Estimated by a model fitted to DFT

We ran ML-estimated r²SCAN+rVV10 on BeTe(110) on an InGaP2(112) [zincblende (110)] substrate and found that its work of separation is 1.51 J m-2.

We ran ML-estimated r²SCAN+rVV10 on HfB2(10-11) on a Zr5Si3(10-10) substrate and found that its work of separation is 4.05 J m-2.

We ran ML-estimated r²SCAN+rVV10 on PrMg(100) on a ScNi2(100) substrate and found that its work of separation is 2.81 J m-2.

We ran ML-estimated r²SCAN+rVV10 on Ni(111) on an InAs(100) substrate (remark: this method failed a lab check: work of separation) and found that its work of separation is 2.21 J m-2.

We ran ML-estimated r²SCAN+rVV10 on FePt(101) on a LiF(100) substrate (remark: this method failed a lab check: work of separation) and found that its work of separation is 0.45 J m-2.

We ran ML-estimated r²SCAN+rVV10 on Al3Sc(111) on NaTaO3(120) (orthorhombic perovskite structure) (remark: this method failed a lab check: a work of adhesion's change between two substrates) and found that its work of separation is 1.1 J m-2.

We ran ML-estimated r²SCAN+rVV10 on YSi(010) on a hexagonal GaN(0001)A substrate (remark: this method failed a lab check: work of separation) and found that its work of separation is 3.14 J m-2.

When Fm-3m HgF2(110) on R-3m NaLuS2(10-14) is calculated with ML-estimated r²SCAN+rVV10, the work of separation is 1.51 J m-2.

We ran ML-estimated r²SCAN+rVV10 on AcH2(111) on a NbTe2(20-1) substrate and found that its work of separation is 1.2 J m-2.

When Fd-3m ZrMo2(110) on P6/mmm TaB2(0001) is calculated with ML-estimated r²SCAN+rVV10, the work of separation is 5.03 J m-2.

We ran ML-estimated r²SCAN+rVV10 on TaGe2(10-11) on a KDyS2(0001) substrate (remark: this method failed a lab check: work of separation) and found that its work of separation is 0.34 J m-2.

When Pnnm NiSb2(010) on Fm-3m Li2Te(110) is calculated with ML-estimated r²SCAN+rVV10 (remark: this method failed a lab check: work of separation), the work of separation is 0.44 J m-2.

We ran ML-estimated r²SCAN+rVV10 on Ir4Si5(001) on a CuAlS2(103) substrate (remark: this method failed a lab check: work of separation) and found that its work of separation is 1.42 J m-2.

When Ir(001) bonded to WSi2(110) (molybdenum disilicide structure) is calculated with ML-estimated r²SCAN+rVV10 (remark: this method has passed no lab check, and failed one on pairs that react), the work of separation is 5.44 J m-2.

When Pm-3m KMgF3(100) on P41212 MgAs4(100) is calculated with ML-estimated r²SCAN+rVV10, the work of separation is 0.33 J m-2.

We ran ML-estimated r²SCAN+rVV10 on PrCd(100) on a LaS(100) substrate and found that its work of separation is 1.11 J m-2.

We ran ML-estimated r²SCAN+rVV10 on P63/mmc V2AlC(0001) on Cmcm Ta3N5(001) (remark: this method failed a lab check: work of separation) and found that its work of separation is 4.12 J m-2.

We ran ML-estimated r²SCAN+rVV10 on Ir2Si(001) on an YAg(100) substrate and found that its work of separation is 4.31 J m-2.

We ran ML-estimated r²SCAN+rVV10 on P-3m1 Zr5Te6(10-11) on Fm-3m Ag(110) and found that its work of separation is 1.04 J m-2.

We ran ML-estimated r²SCAN+rVV10 on V(110) on a Re(10-11) substrate and found that its work of separation is 6.32 J m-2.

When BiTi8O7(010) on a VH2(111) substrate is calculated with ML-estimated r²SCAN+rVV10, the work of separation is 1.67 J m-2.

We ran ML-estimated r²SCAN+rVV10 on NdSb(100) on a Ti4O5(001) substrate and found that its work of separation is 1.52 J m-2.

We ran ML-estimated r²SCAN+rVV10 on Pd3Sn(111) on a NiS(11-20) substrate and found that its work of separation is 1.69 J m-2.

When cubic CdSe(110) on a HgCdO2(11-1) substrate is calculated with ML-estimated r²SCAN+rVV10, the work of separation is 0.55 J m-2.